Machine-learning estimates, not calculations

surrogate r²SCAN+rVV10 run on Au(100)/BaMg2Bi2(10-11) junction (remark: this method failed a lab check: work of separation) finished: interface separation energy = 1.4 J/m2